Machine-learning estimates, not calculations

Formula; Space group; Case; Method; Migration barrier [eV]
CdTe; F-43m; mobile interstitial He carrying total charge 0, zinc-blende; surrogate HSE06; 0.56
Sc2O3; Ia-3; migration of interstitial copper, bixbyite, charge +2; surrogate HSE06; 1.35